Surrogate-model predictions

crystal; theory; remark; work of separation W_sep [J/m^2]
platinum manganese (001)/beryllium oxide (0001)A; surrogate r²SCAN+rVV10; this method failed a lab check: work of separation; 1.93
P63/mmc Hf(10-10) on Pmn21 AgCu2PS4(110); surrogate r²SCAN+rVV10; this method failed a lab check: work of separation; 2.78
TaNi3(010)/Cu3Al(100); surrogate r²SCAN+rVV10; -; 3.99
terbium monotelluride (100)/Li2CeP2(0001); surrogate r²SCAN+rVV10; this method failed a lab check: work of separation; 0.54
Al3Sc(111) on LaOCl(001) (matlockite structure); surrogate r²SCAN+rVV10; this method failed a lab check: a work of adhesion's change between two substrates; 0.37
copper(111)/TiIr3(110); surrogate r²SCAN+rVV10; -; 3.88
P4/mmm MnIr(110) on I4/mmm TiAl3(112); surrogate r²SCAN+rVV10; -; 4.23
Ba2ZnAs2(010)/gallium arsenide (110); surrogate r²SCAN+rVV10; -; 0.59
vanadium nitride (100)/FeAl3Si2(001); surrogate r²SCAN+rVV10; -; 2.5
YbHg(110)/Ti2Se(100); surrogate r²SCAN+rVV10; -; 2.01
P-6m2 WC(10-10) on Fm-3m BaS(100); surrogate r²SCAN+rVV10; this method failed a lab check: work of separation; 0.87
tungsten diboride (10-12)/terbium monotelluride (100); surrogate r²SCAN+rVV10; -; 1.79
silver(111)/dicalcium silicide (011); surrogate r²SCAN+rVV10; this method failed a lab check: work of separation; 1.37
Ti2InN(0001)/Gd3BiO3(20-1); surrogate r²SCAN+rVV10; this method failed a lab check: work of separation; 2.99
VIr3(110)/PrMg(100); surrogate r²SCAN+rVV10; -; 4.19
ruthenium aluminide (100)/Cr5B3(112); surrogate r²SCAN+rVV10; -; 5.84
Pd(001) on Sn-ended Zr2SnC(0001) (211 MAX structure); surrogate r²SCAN+rVV10; this method has passed no lab check, and failed one on pairs that react; 4.03
scandium(0001)/TiO2-ended cubic perovskite-type strontium titanate (001) interface; surrogate r²SCAN+rVV10; this method failed a lab check: a work of adhesion's change between two substrates; 2.87
Pm-3m TbMg(110) on P63/mmc Be(0001); surrogate r²SCAN+rVV10; -; 2.15
PdCoO2(01-12)/PtCoO2(0001); surrogate r²SCAN+rVV10; -; 3.79
iridium(111)/ThRh3(110); surrogate r²SCAN+rVV10; -; 4.41
scandium diboride (10-11)/trititanium aluminide (10-10); surrogate r²SCAN+rVV10; -; 3.68
HfRu(100)/Ti6Ge5(010); surrogate r²SCAN+rVV10; -; 4.55
tungsten mononitride (10-10)/V3Sb(111); surrogate r²SCAN+rVV10; -; 3.27